| Formula | Functional | n-type SBH [eV] |
|---|---|---|
| Ag(001) on LiF(001) (rock salt structure) | ML-r2SCAN+rVV10 with HSE06 band edges | 6.07 |
| Mg-terminated KMgF3(001) with a Ni(111) overlayer | ML-r2SCAN+rVV10 with HSE06 band edges | 4.71 |
| CaO(110) with a K(110) overlayer | ML-r2SCAN+rVV10 with HSE06 band edges | 1.47 |
| YAlO3(010) with an Os(0001) overlayer | ML-r2SCAN+rVV10 with HSE06 band edges | 4.08 |
| BaO-terminated BaSnO3(001) with a Re(0001) overlayer | ML-r2SCAN+rVV10 with HSE06 band edges | -0.46 |
| zinc blende-type BN(110) with a Na(110) overlayer | ML-r2SCAN+rVV10 with HSE06 band edges | 1.45 |
| BiOCl(001) with a Cu(111) overlayer | ML-r2SCAN+rVV10 with HSE06 band edges | -0.03 |
| Zn(0001) on Li3PO4(010) (lithiophosphate structure) | ML-r2SCAN+rVV10 with HSE06 band edges | 4.28 |